Formula; Functional; Shortest interfacial contact distance [angstrom]
TlSbTe2(10-14) (R-3m) on top of XeF3(010) (P21/c); ML-r²SCAN+rVV10; 2.17
Fm-3m YH2(110) on P63/mmc BN(0001); ML-r²SCAN+rVV10; 2.89
Immm RbO(011) on Pmn21 Cu2ZnSiS4(110); ML-r²SCAN+rVV10; 2.58
MgTe(10-10) (P63mc) on top of HfO2(101) (P42/nmc); ML-r²SCAN+rVV10; 2.02
Ni3Sn4(100) (C2/m) on top of CdS(11-20) (P63mc); ML-r²SCAN+rVV10; 2.17
NaI(100) (Fm-3m) on top of SiO2(110) (I-42d); ML-r²SCAN+rVV10; 2.16
Fm-3m SrSe(100) on Pnma MoO3(100); ML-r²SCAN+rVV10; 2.60
Ba2ZnSb2(110) (Ibam) on top of PbZrO3(100) (Pbam); ML-r²SCAN+rVV10; 2.55
Al2O3(01-12) (R-3c) on top of Ti3AlC2(0001) (P63/mmc); ML-r²SCAN+rVV10; 2.05
BeO2H2(101) (P212121) on top of SrH2(001) (Pnma); ML-r²SCAN+rVV10; 1.40
Fm-3m HoTe(100) on P-6m2 LiPd(0001); ML-r²SCAN+rVV10; 2.63
TiN(100) (Fm-3m) on top of ZnSnSb2(100) (I-42d); ML-r²SCAN+rVV10; 2.76
BaTiO3(11-20) (R3m) on top of GeO2(10-11) (P3121); ML-r²SCAN+rVV10; 1.73
Fm-3m K2PtCl6(100) on P-3m1 ZrS2(0001); ML-r²SCAN+rVV10; 3.36
AgAlO2(10-10) (P63/mmc) on top of LaOCl(001) (P4/nmm); ML-r²SCAN+rVV10; 2.76
YTaO4(001) (P2/c) on top of GeSe(001) (Pnma); ML-r²SCAN+rVV10; 2.36